ML-r2SCAN gives Fe1 Pt1 Si2 (001) (space group P21/m) a surface energy of 1.80 J/m².